# Output of a DFT surrogate for materials that may not exist

ML-DFT (r2SCAN) run on amorphous MgO/Al2O3-doped SiO2 (10.7 mol% MgO and 7 mol% Al2O3) (remark: a learned potential made the glass) finished: dielectric constant κ (static) = 4.65
ML-DFT (r2SCAN) run on amorphous Hf84W9Ca7 oxide (remark: a learned potential made the glass) finished: dielectric constant κ (static) = 17.7
ML-DFT (r2SCAN) run on a-SnO2-In2O3-SiO2 (34.5 mol% SiO2 and 19 mol% In2O3, balance SnO2) (remark: a learned potential made the glass) finished: dielectric constant κ (static) = 11.6
ML-DFT (r2SCAN) run on a-HfO2-P2O5-B2O3 (20.8 mol% P2O5 and 13.4 mol% B2O3, balance HfO2) (remark: a learned potential made the glass) finished: dielectric constant κ (static) = 9.1